# Properties predicted by machine learning for real and hypothetical materials (not first-principles results)

1. MoB(001) grown on TiO(20-1): ML-r2SCAN+rVV10 (remark: this method failed a lab check) work of separation 3.59 J/m²
2. TiB(101) grown on Si(111), fit 2: ML-r2SCAN+rVV10 (remark: this method failed a lab check) work of separation 3.75 J/m²
3. ZnGa₂O₄(100) grown on SrMg₂Sb₂(0001): ML-r2SCAN+rVV10 (remark: this method failed a lab check) work of separation 1.80 J/m²
4. F-43m GaP(110) on Ama2 Sr2SnS4(010): ML-r2SCAN+rVV10 (remark: this method failed a lab check) work of separation 0.65 J/m²
5. cubic ZnS(110) grown on FeSi₂(201): ML-r2SCAN+rVV10 (remark: this method failed a lab check) work of separation 1.08 J/m²
6. Ti₅Si₃(10-10) grown on V(110), fit 2: ML-r2SCAN+rVV10 (remark: this method failed a lab check) work of separation 4.86 J/m²
7. MgCu₂(110) grown on cubic TaN(100), fit 2: ML-r2SCAN+rVV10 (remark: this method failed a lab check) work of separation 2.03 J/m²
8. TmOI(001) grown on ErNiSb(100): ML-r2SCAN+rVV10 (remark: this method failed a lab check) work of separation 0.50 J/m²